Output of a DFT surrogate for real and hypothetical materials

We ran ML-r2SCAN with hybrid band edges on the amorphous Si0.7La0.3O1.85–monolayer molybdenum disulfide interface (remark: a learned potential made the glass; this method failed a lab check) and found that its conduction band offset (insulator relative to the semiconductor) is 3.09 eV.